Estimated by a model fitted to DFT

{"formula": "P42/mnm RuO2(110) on P21/c Pt5Se4(001)", "xc": "ML-predicted r2SCAN+rVV10", "work of separation [J/m²]": 0.91}
{"formula": "Tl(0001) on Sr-ended orthorhombic perovskite-structured SrZrO3(101)", "xc": "ML-predicted r2SCAN+rVV10", "remark": "this method failed a lab check: a work of adhesion's change between two substrates", "work of separation [J/m²]": 0.62}
{"formula": "I4/mcm Zr2Ni(211) on Pm-3m Po(100)", "xc": "ML-predicted r2SCAN+rVV10", "work of separation [J/m²]": 2.65}
{"formula": "ZnSe2(110)/NaI(110) junction", "xc": "ML-predicted r2SCAN+rVV10", "work of separation [J/m²]": 0.58}
{"formula": "Hf(0001) on fluorite-structured SrF2(110)", "xc": "ML-predicted r2SCAN+rVV10", "remark": "this method failed a lab check: a work of adhesion's change between two substrates", "work of separation [J/m²]": 0.89}
{"formula": "P63/mmc ZrNi3(0001) on Fd-3m LaMg2(100)", "xc": "ML-predicted r2SCAN+rVV10", "work of separation [J/m²]": 2.66}
{"formula": "Fm-3m LaBi(100) on Pbam Ca2SnO4(101)", "xc": "ML-predicted r2SCAN+rVV10", "remark": "this method failed a lab check: work of separation", "work of separation [J/m²]": 0.94}
{"formula": "Sr(001) on antifluorite-structured Li2O(110)", "xc": "ML-predicted r2SCAN+rVV10", "remark": "this method failed a lab check: a work of adhesion's change between two substrates", "work of separation [J/m²]": 0.67}